Surrogate-model predictions

When a defect pair of substitutional Ga on the Si site and substitutional O on the Si site in 4H-carborundum is calculated with ML-estimated HSE06, the E_bind (positive if bound) for neutral pair from neutral constituents is 1.77 eV.
We ran ML-estimated r²SCAN on diffusion of interstitial H in α-quartz silicon(IV) oxide (q = +1) and found that its migration barrier is 0.49 eV.